Formula & Symmetry & Theory & Remark & Result \\
\hline
BaMg10Zr3Sc6P & P63/mmc & ML-DFT-r2SCAN & - & resistivity ρ at 300 K 111 micro-ohm cm \\
amorphous Ge$_{13}$S$_{87}$ & - & ML-r2SCAN+rVV10 & a learned potential made the glass & energy of formation from the elements -0.05 eV per atom \\
BaGe4O9 & P-6c2 & ML-DFT-HSE06 & - & optical dielectric constant 3.07 \\
TiSi(001)–Pd(001) interface & - & ML-r2SCAN+rVV10 & this method failed a lab check & separation work 4.51 J/m^2 \\
La2ScTi2Sn2SbS4 & R3m & ML-r2SCAN+rVV10 & - & bulk modulus 74 GPa \\
BL BiS$_2$O$_5$(OH) & - & ML-r2SCAN+rVV10 & this method failed a lab check & work of adhesion (W$_{ad}$) 0.319 J/m^2 \\
Pd$_3$Ba on top of HfO$_2$ & - & ML-DFT-r2SCAN & a learned potential made the glass; this method failed a lab check & metal gate effective work function 3.84 eV \\
amorphous As51Ta44Al5 oxide & - & ML-DFT-r2SCAN & a learned potential made the glass & form. energy -2.44 eV per atom \\
KLi3TiSiTe5 & Pc & ML-r2SCAN+rVV10 & - & estimated bandgap energy 1.16 eV \\
amorphous Al77Se23 oxynitride with 21% N & - & ML-DFT-r2SCAN & a learned potential made the glass & estimated energy gap including band tails 2.90 eV \\
Si0.96875Ge0.03125/Si on Si0.9375Sn0.0625(110) & - & ML-HSE06 + spin-orbit coupling & this method failed a lab check & valence band offset (Si$_{0.96875}$Ge$_{0.03125}$ relative to Si) 0.02 eV \\
Nb2 Ra3 S8 & P2/m & ML-DFT-HSE06 & - & optical dielectric constant 5.98 \\
O7 P2 Pt1 Sr1 & R3c & ML-DFT-r2SCAN & - & hole effective mass 1.88 m₀ \\
C$_{18}$H$_{30}$Y$_6$N$_4$O$_{18}$S$_2$ & P$\bar{1}$ & ML-r2SCAN+rVV10 & - & estimated bandgap energy 3.91 eV \\
amorphous As44Si8S30Te18 & - & an ML model of a learned potential & - & specific mass 3.78 g/cm3 \\
Ni14IrPt & P4/mmm & ML-DFT-r2SCAN & - & estimated bandgap energy 0.00 eV \\
orthorhombic TcP$_3$(100)/zinc-blende ZnTe(110) heterojunction & - & ML-r2SCAN+rVV10 with HSE06 band edges & - & valence band offset (TcP$_3$ relative to ZnTe) 0.15 eV \\
Lu3TaO7 & P-1 & ML-G0W0 with spin-orbit coupling & - & estimated bandgap energy 5.55 eV \\
Cd1 In1 Sb1 Se1 & R3m & ML-r2SCAN+rVV10 & - & shear modulus 18.1 GPa \\
ScPt & P63/mmc & ML-BEEF-vdW & - & E$_{form}$ -1.19 eV per atom \\
Ba12 Ga5 O2 & C2/m & ML-DFT-r2SCAN & - & ħω_p 1.22 eV \\
F12 K2 Li1 Na1 Pb2 & P$\bar{3}$1c & ML-DFT-r2SCAN & - & bulk modulus 26.8 GPa \\
CaHf0.25Ti0.75O3/SrTiO3 on Sr0.5Pb0.5TiO3(001) & - & an ML model of a dielectric-dependent hybrid + spin-orbit coupling & this method failed a lab check & valence band offset (CaHf$_{0.25}$Ti$_{0.75}$O$_3$ relative to SrTiO$_3$) -0.37 eV \\
Cs1 Hf1 I6 Rb1 & P$\bar{3}$1c & ML-r2SCAN+rVV10 & - & E$_{form}$ -1.37 eV per atom \\